# Approximate values from a learned model for materials that may not exist

Fe(110) on MoN(10−11) (δ-MoN structure) / ML-r2SCAN+rVV10 (remark: this method failed a lab check) / ideal work of separation 4.01 J m⁻²